# Values estimated by a neural network for possibly hypothetical materials

[ML-HSE] orthorhombic CsSmGeS4 (P2_12_12_1): electronic dielectric constant = 4.31
[ML-r2SCAN+rVV10] orthorhombic CaHBr (Fmmm): hole effective mass = 1.05 m_e
[ML-HSE06 + spin-orbit coupling] interface of GaAs1−xPx (x = 0.9375) with In0.0625Ga0.9375P0.75Sb0.25, coherently strained to (001)-oriented Al0.1875Ga0.8125P (remark: this method failed a lab check): CBM of In0.0625Ga0.9375P0.75Sb0.25 relative to GaAs0.0625P0.9375 = -0.20 eV
[ML-r2SCAN+rVV10] K2CaMgBi2 (Pmc21): formation energy from the elements = -0.72 eV/atom
[ML-r²SCAN] triclinic Ra3Te4O11 (P-1): electronic dielectric constant = 3.61
[an ML model of a dielectric-dependent hybrid + spin-orbit coupling] interface of β-Al0.5In0.25Ga1.25O3 with β-(AlxGa1−x)2O3 (x = 0.625), coherently strained to (010)-oriented β-Al1.5Ga0.5O3 (remark: this method failed a lab check): VBM of β-Al0.5In0.25Ga1.25O3 relative to β-Al1.25Ga0.75O3 = 0.25 eV
[ML-r²SCAN] hexagonal TiS (titanium sulfide) (P-6m2): resistivity ρ at 300 K = 33.2 μΩ cm
[ML-r²SCAN] InP (110)–ZrNi2Si2 interface: interface energy = 0.92 J/m²
[ML-r2SCAN+rVV10 with HSE06 band edges] LiAlSi (110) [F-43m]/LaScO3 (001) [Pnma] heterostructure: VBM of LiAlSi relative to LaScO3 = 3.91 eV
[ML-r2SCAN+rVV10] In2Te2Se (P21/c), (20-1) surface, from the bulk band edges: ionisation energy = 5.65 eV
[ML-GW (G₀W₀@r2SCAN)] monoclinic Mn3CdCo12S16 (manganese cadmium cobalt sulfide) (P2_1): estimated band gap = 0.82 eV
[ML-r²SCAN] amorphous Nb-Zn-Ta-O-N (cation ratio Nb:Zn:Ta = 70:25:5, N/(N+O) = 0.14) (remark: a learned potential made the glass): static dielectric constant = 24.5
[ML-r²SCAN] monoclinic La-Cu-Ga compound La3Cu2Ga3 (P2_1/c): bulk modulus K = 60 GPa
[ML-r²SCAN] Ni5Ba3 (C2/c), (001) surface: work function φ = 2.35 eV
[ML-r²SCAN] InAlAs2 (110)–TaIr3 interface: interface energy = 1.27 J/m²
[ML-r²SCAN] tetragonal CaIr2Si2 (calcium iridium silicide) (I4/mmm): formation energy from the elements = -1.05 eV/atom